MoS2(0001) [P6_3/mmc] on a GeTe(100) [Fm-3m] substrate was studied in ML-r2SCAN+rVV10 with HSE06 band edges, where its valence-band edge of the film above that of the substrate equals -1.15 eV. A (001) slab of orthorhombic Ta4Ni46Sb12P (#38) was studied in ML-r2SCAN+rVV10, where its surface energy γ equals 0.94 J m⁻². HfVO4F (P4/n) was studied in ML-r2SCAN+rVV10, where its m_e* equals 2.25 m_0. Within ML-DFT-HSE06, a P vacancy defect in tetragonal ordered In0.5Ga0.5P (#115) (remark: further charges may be stable) is found to have a (0/1−) thermodynamic transition level above the valence band edge of 1.32 eV. ZnSSe (Se fraction 0.8125)/GaAsP (P fraction 0.4375) (substrate: GaAs(001)) was studied in ML-HSE06+SOC (remark: this method failed a lab check), where its valence-band edge of the first layer above that of the second layer equals -0.82 eV. NbPd5Ge (P4/mmm) was studied in ML-DFT-r2SCAN, where its bulk modulus equals 179 GPa. an a-Be0.8Si0.2O1.2/4H-SiC stack was studied in ML-r2SCAN with hybrid band edges (remark: a learned potential made the glass; this method failed a lab check), where its ΔE_c (insulator relative to the semiconductor) equals 2.21 eV. Within ML-r2SCAN+rVV10, monoclinic Sr2GeTe4 (#10) is found to have a G of 11.3 GPa. A (01-18) slab of rhombohedral Hf32O9N27 (#166) was studied in ML-DFT-r2SCAN, where its electron work function equals 2.68 eV. Within ML-DFT-r2SCAN, monoclinic Li3CaZn4 (#10) is found to have an intrinsic resistivity at 300 K of 15.6 micro-ohm cm. Within ML-r2SCAN+rVV10, a (111) slab of orthorhombic AgZn2GaS4 (#38) is found to have a surface energy γ of 0.63 J m⁻². Fr4KF5 (I4/m) was studied in ML-DFT-r2SCAN, where its valence-band hole effective mass equals 2.39 m_0. Vac(O) migration in orthorhombic Na5AlMo2O10 (#43) (ion charge: -2, path: the easiest) was studied in ML-r2SCAN+U on a learned potential's paths, where its E_m equals 0.71 eV. a film of NbIr on 6H-SiC(0001) was studied in ML-DFT-r2SCAN, where its γ_int equals 1.08 J m⁻². Within ML-DFT-r2SCAN, a film of FeB4 on 3C-SiC(110) is found to have a γ_int of 2.49 J m⁻². Within ML-DFT-r2SCAN, an amorphous SiO2/HfO2 gate stack with 50% Ge–50% Mo oxide dipole layer (remark: a learned potential made the glass; this method failed a lab check; the HfO2 is largely crystalline) is found to have a ΔVt of -0.189 V. Within ML-r2SCAN with HSE06 band edges, a film of ScNiSi on Ge(110) (remark: this method failed a lab check) is found to have a Schottky barrier Φ_n of 0.43 eV. orthorhombic Mg3Ge7 (#65) was studied in ML-DFT-r2SCAN, where its intrinsic resistivity at 300 K equals 27.3 micro-ohm cm. Within ML-r2SCAN+rVV10, a (201) slab of monoclinic Na2TiTe3 (#12) is found to have a surface energy γ of 0.39 J m⁻². The Al self-interstitial in monoclinic ScAl7P8 (#8) was studied in ML-DFT-HSE06 (remark: further charges may be stable), where its (1+/0) thermodynamic transition level above the valence band edge equals 2.36 eV. Within ML-DFT-r2SCAN, Ba5Rh4 (C2/m) is found to have an unscreened plasma frequency of 1.92 eV. Within ML-r2SCAN, averaged at 300 K, over all directions, Li3Cu2Al5S10 (P21) is found to have a mean hole effective mass m_h* of 5.2 m_0. Within ML-r2SCAN+rVV10, tetragonal Rb3BiBr6 (#111) is found to have a m_e* of 1.04 m_0. monoclinic Zn4Si11P7 (#11) (temperature: 300) was studied in ML-DFT-r2SCAN, where its r2SCAN-BTE orientationally averaged lattice thermal conductivity at 300 K in the isotopically pure limit equals 11.2 W/mK.